Estimates for ideal, clean interfaces

compound; theory; separation work [J/m^2]
cubic LaPd3(100)/cubic Cr(110); ML-predicted r2SCAN+rVV10; 3.9